{"formula": "Y2IrSn", "sg": "P4/mmm", "xc": "ML-r2SCAN meta-GGA", "G [GPa]": 31}